Neural-network predictions for possibly hypothetical materials:

Within ML-r2SCAN+rVV10 with HSE06 band edges, tetragonal AlGaAs2(100) [zincblende (110)] covered by GaSe(0001) [P63/mmc] is found to have a conduction band discontinuity ΔE_c (positive if higher in GaSe) of -0.02 eV. Within ML-r2SCAN+rVV10 with HSE06 band edges, cubic AlP(110) covered by cubic SrF2(110) is found to have a conduction band discontinuity ΔE_c (positive if higher in SrF2) of 1.32 eV. orthorhombic SrSnO3(010) covered by cubic KBr(100) was studied in ML-r2SCAN+rVV10 with HSE06 band edges, where its conduction band discontinuity ΔE_c (positive if higher in KBr) equals 2.01 eV. defect chalcopyrite ZnIn2Se4(100) covered by antifluorite Na2O(110) was studied in ML-r2SCAN+rVV10 with HSE06 band edges, where its conduction band discontinuity ΔE_c (positive if higher in Na2O) equals 2.33 eV. SiC(110) [F-43m] covered by tetragonal BaMoO4(001) was studied in ML-r2SCAN+rVV10 with HSE06 band edges, where its conduction band discontinuity ΔE_c (positive if higher in BaMoO4) equals 0.00 eV. monoclinic Y2SiO5(10-1) covered by tetragonal ScPO4(100) was studied in ML-r2SCAN+rVV10 with HSE06 band edges, where its conduction band discontinuity ΔE_c (positive if higher in ScPO4) equals -0.37 eV. Within ML-r2SCAN+rVV10 with HSE06 band edges, monoclinic Te2O5(001) covered by cubic SrS(100) is found to have a conduction band discontinuity ΔE_c (positive if higher in SrS) of 2.10 eV. cubic AgCl(100) covered by cubic GaP(111)B was studied in ML-r2SCAN+rVV10 with HSE06 band edges, where its conduction band discontinuity ΔE_c (positive if higher in GaP) equals 0.77 eV. I-4 Cu2ZnSnS4(100) on 4H SiC(10-10) was studied in ML-r2SCAN+rVV10 with HSE06 band edges, where its conduction band discontinuity ΔE_c (positive if higher in Cu2ZnSnS4) equals -0.92 eV. scheelite CaWO4(001) covered by α-Cr2O3(01-12) was studied in ML-r2SCAN+rVV10 with HSE06 band edges, where its conduction band discontinuity ΔE_c (positive if higher in Cr2O3) equals 0.70 eV. β-Mg2V2O7(001) covered by monoclinic ScAl3N4(010) [wurtzite (11-20)] was studied in ML-r2SCAN+rVV10 with HSE06 band edges, where its conduction band discontinuity ΔE_c (positive if higher in ScAl3N4) equals 2.66 eV. trigonal ZrS2(0001) covered by rhombohedral Ga7Te10(01-12) was studied in ML-r2SCAN+rVV10 with HSE06 band edges, where its conduction band discontinuity ΔE_c (positive if higher in Ga7Te10) equals 0.91 eV.